Approximate values from a learned model

1. potassium tetrachlorogallate (P212121): ML-r2SCAN+rVV10 and r2SCAN strongest IR peak position 361 1/cm
2. Sn2Lu2O5S2 (C2/m): ML-DFT (r2SCAN) strongest IR peak position 429 1/cm